Rough figures, taken from calculations and perturbed at random

{"formula": "θ-Al₂O₃", "case": "gallium–vacancy defect pair (Ga_{Al}–V_{Al})", "xc": "approximate HSE", "trap level Et − Ev (0/−1) [eV]": 1.13}
{"formula": "ferroelectric orthorhombic HfO₂", "case": "scandium–strontium defect pair (Sc_{Hf}–Sr_{Hf})", "xc": "approximate HSE", "remark": "the host may rearrange around Sc_Hf–Sr_Hf(+1)", "trap level Et − Ev (+1/0) [eV]": 0.83}
{"formula": "wurtzite GaN", "sg": "P6₃mc, no. 186", "case": "magnesium–vacancy defect pair (Mg_{Ga}–V_{Ga})", "xc": "approximate HSE", "remark": "the host may rearrange around Mg_Ga–v_Ga(+1); the host may rearrange around Mg_Ga–v_Ga(0); Mg_Ga–v_Ga can rearrange into a lower defect", "trap level Et − Ev (+1/0) [eV]": 1.17}
{"formula": "alpha-quartz SiO₂", "sg": "P3₂21, no. 154", "case": "aluminum substitutional on silicon (Al_{Si})", "xc": "approximate HSE", "trap level Et − Ev (0/−1) [eV]": 1.09}
{"formula": "2H-WSe₂", "case": "tungsten vacancy (V_{W})", "xc": "approximate HSE", "trap level Et − Ev (0/−1) [eV]": -0.15}
{"formula": "hexagonal La2O3", "sg": "P-3m1", "case": "Y on La's site next to a vacancy of O", "xc": "approximate HSE", "trap level Et − Ev (+2/+1) [eV]": 4.1}
{"formula": "4H-SiC", "case": "carbon-on-silicon antisite complexed with a vanadium substitutional on silicon", "xc": "approximate HSE", "trap level Et − Ev (+1/0) [eV]": 1.32}
{"formula": "diamond cubic Si", "sg": "Fd3̄m, no. 227", "case": "boron–iron defect pair (B_{Si}–Feᵢ)", "xc": "approximate HSE", "trap level Et − Ev (+1/0) [eV]": -0.01}
{"formula": "monoclinic ZrO₂", "case": "germanium–fluorine defect pair (Ge_{Zr}–Fᵢ)", "xc": "approximate HSE", "remark": "Ge_Zr–F_i can rearrange into a lower defect", "trap level Et − Ev (−1/−3) [eV]": 3.61}
{"formula": "HfZrO₄", "sg": "Pc, no. 7", "case": "aluminum–lanthanum defect pair (Al_{Zr}–La_{Hf}), an ordered alloy", "xc": "approximate HSE", "remark": "the host may rearrange around Al_Zr–La_Hf(0)", "trap level Et − Ev (0/−2) [eV]": 1.64}
{"formula": "2H-WS₂", "sg": "P6₃/mmc, no. 194", "case": "nitrogen–vacancy defect pair (N_{S}–V_{W})", "xc": "approximate HSE", "trap level Et − Ev (−1/−2) [eV]": 0.61}
{"formula": "hafnon (HfSiO₄)", "case": "nitrogen substitutional on oxygen (N_{O})", "xc": "approximate HSE", "trap level Et − Ev (0/−1) [eV]": 2.84}
{"formula": "ZrSiO4", "sg": "I41/amd", "case": "P on Si's site next to P on Si's site", "xc": "approximate HSE", "remark": "some electrons of P_Si–P_Si(-4) may be the host's own; P_Si–P_Si(-4) may not be converged", "trap level Et − Ev (−2/−4) [eV]": 6.23}
{"formula": "wurtzite AlN", "case": "beryllium–hafnium defect pair (Be_{Al}–Hf_{Al})", "xc": "approximate HSE", "trap level Et − Ev (0/−1) [eV]": 4.68}